Rough figures, taken from calculations and perturbed at random.

Entry for interstitial H next to interstitial O in bixbyite In2O3 (Ia-3): approximate HSE06 binding energy (neutral pair from neutral constituents, positive = bound) = about 0.50 eV.
Within the approximate HSE06 approximation, the binding energy (neutral pair from neutral constituents, positive = bound) for substitutional arsenic paired with substitutional germanium (As_C–Ge_C) in diamond (C) takes the value -1.13 eV.
This section concerns a zinc substitutional on gallium paired with the arsenic vacancy (Zn_Ga–V_As) in zinc-blende GaAs (F-43m, No. 216) (remark: v_As can rearrange into a lower defect), whose binding energy (neutral pair from neutral constituents, positive = bound) in approximate HSE06 is 1.6 eV.
Our approximate HSE06 estimate of the binding energy (neutral pair from neutral constituents, positive = bound) for a sodium substitutional on copper paired with the copper vacancy (Na_Cu–V_Cu) in cuprite Cu2O (remark: the host may rearrange around v_Cu(0)) is 0.57 eV.
Next is F on O's site next to Hf on Zr's site in monoclinic ZrO2 (P21/c), where approximate HSE06 puts the binding energy (neutral pair from neutral constituents, positive = bound) at -0.4 eV.
When a cadmium substitutional on indium paired with a phosphorus-on-indium antisite defect (Cd_In–P_In) in zinc-blende InP is treated with approximate HSE06, the binding energy (neutral pair from neutral constituents, positive = bound) is about 1.26 eV.
The binding energy (neutral pair from neutral constituents, positive = bound) that approximate HSE06 assigns to a gallium substitutional on indium paired with interstitial hydrogen (Ga_In–H_i) in bixbyite In2O3 is 0.32 eV.
System: substitutional boron paired with substitutional phosphorus (B_Si–P_Si) in diamond cubic Si; functional: approximate HSE06; binding energy (neutral pair from neutral constituents, positive = bound): about 1.6 eV.
If approximate HSE06 is used for a zinc-vacancy complex (Zn_Si–V_Si) in diamond cubic Si, the resulting binding energy (neutral pair from neutral constituents, positive = bound) is about 2.6 eV.
